Estimates for ideal, clean interfaces

1. Pd(001)–Mg-ended aluminium diboride-structured MgB2(0001) interface: ML-r²SCAN+rVV10 (remark: this method has passed no lab check, and failed one on pairs that react) W_sep 4.3 J/m2
2. Zn(0001)–orthorhombic perovskite-structured LaInO3(001) interface: ML-r²SCAN+rVV10 (remark: this method failed a lab check: a work of adhesion's change between two substrates) W_sep 0.9 J/m2
3. P42/mnm CrO2(110) on F-43m ScPdSb(110): ML-r²SCAN+rVV10 (remark: this method failed a lab check: work of separation) W_sep 2.6 J/m2
4. cubic ZrN(100) deposited on AuCu3-type TmIn3(110): ML-r²SCAN+rVV10 W_sep 1.5 J/m2
5. cubic LuRh2(111) deposited on TaN(10-10) (P-62m): ML-r²SCAN+rVV10 W_sep 4.2 J/m2
6. cubic HfRu(110) deposited on cubic Pd3Sn(110): ML-r²SCAN+rVV10 W_sep 3.9 J/m2
7. β′-TaRu(101) deposited on cubic InSb(110): ML-r²SCAN+rVV10 (remark: this method failed a lab check: work of separation) W_sep 1.9 J/m2
8. hexagonal Re(10-10) deposited on trigonal BaMg2P2(10-11): ML-r²SCAN+rVV10 (remark: this method failed a lab check: work of separation) W_sep 2 J/m2
9. fcc Au(111) deposited on antiperovskite K3AuO(110): ML-r²SCAN+rVV10 (remark: this method failed a lab check: work of separation) W_sep 0.6 J/m2
10. bcc Na(100) deposited on tetragonal FePt(001): ML-r²SCAN+rVV10 W_sep 1.8 J/m2
11. rhombohedral RhF3(01-12) deposited on hexagonal BN(0001): ML-r²SCAN+rVV10 W_sep 0.4 J/m2
12. tetragonal Pd4S(001) deposited on cubic NaCl(100): ML-r²SCAN+rVV10 (remark: this method failed a lab check: work of separation) W_sep 0.6 J/m2
13. tetragonal TiAl3(112) deposited on HfO2(011) (Pbca): ML-r²SCAN+rVV10 (remark: this method failed a lab check: work of separation) W_sep 1.5 J/m2
14. hexagonal BN(0001) deposited on monoclinic HfSe3(001): ML-r²SCAN+rVV10 W_sep 0.3 J/m2
15. Bi(0001)–B-ended aluminium diboride-structured MgB2(0001) interface: ML-r²SCAN+rVV10 (remark: this method has passed no lab check, and failed one on pairs that react) W_sep 1.4 J/m2
16. NaCl-type ThGe(100) deposited on tetragonal Pd4Se(001): ML-r²SCAN+rVV10 W_sep 3.3 J/m2
17. cubic LiCl(100) deposited on monoclinic SrBi2O4(100): ML-r²SCAN+rVV10 W_sep 0.3 J/m2
18. tetragonal MnGa(001) deposited on hexagonal WN(10-10): ML-r²SCAN+rVV10 W_sep 3.9 J/m2
19. Fm-3m Co2FeSi(100) on Ibam SiS2(110): ML-r²SCAN+rVV10 (remark: this method failed a lab check: work of separation) W_sep 0.7 J/m2
20. Ca(001)–rock salt-structured TiC(110) interface: ML-r²SCAN+rVV10 (remark: this method has passed no lab check, and failed one on pairs that react) W_sep 2.8 J/m2
21. hexagonal Ti2InN(0001) deposited on orthorhombic KO(111): ML-r²SCAN+rVV10 (remark: this method failed a lab check: work of separation) W_sep 0.5 J/m2
22. AgMg(110)–B-ended aluminium diboride-structured ScB2(11−21) interface: ML-r²SCAN+rVV10 (remark: this method has passed no lab check, and failed one on pairs that react) W_sep 2.5 J/m2
23. I4/mmm CaO2(001) on P63mc AlN(11-20): ML-r²SCAN+rVV10 W_sep 0.9 J/m2
24. Fdd2 PdF4(110) on R-3 ScCl3(0001): ML-r²SCAN+rVV10 W_sep 0.3 J/m2
25. cubic CeO2(111) deposited on rhombohedral Ga3PO7(11-20): ML-r²SCAN+rVV10 W_sep 1.4 J/m2
26. Ce(001)–rock salt-structured VN(001) interface: ML-r²SCAN+rVV10 (remark: this method has passed no lab check, and failed one on pairs that react) W_sep 2.5 J/m2
27. orthorhombic Pt2Ge3(001) deposited on tetragonal YB4(100): ML-r²SCAN+rVV10 W_sep 2.4 J/m2
28. tetragonal BiOCl(001) deposited on perovskite NdScO3(001): ML-r²SCAN+rVV10 W_sep 0.6 J/m2
29. fcc Pb(100) deposited on tetragonal Pd4S(001): ML-r²SCAN+rVV10 W_sep 2.7 J/m2
30. rhombohedral Ni3Se2(10-11) deposited on rock-salt LiF(100): ML-r²SCAN+rVV10 (remark: this method failed a lab check: work of separation) W_sep 0.3 J/m2
31. α-Pa(110) deposited on L12 HfIr3(111): ML-r²SCAN+rVV10 W_sep 5.3 J/m2
32. cubic FeNi3(100) deposited on orthorhombic Ag2SiO3(001): ML-r²SCAN+rVV10 (remark: this method failed a lab check: work of separation) W_sep 1.9 J/m2